Estimated by a model fitted to DFT

- tetragonal molybdenum dioxide (001) on iridium trifluoride (10-11): ML-estimated r2SCAN+rVV10 (remark: this method failed a lab check: work of separation) work of separation 2.54 J/m²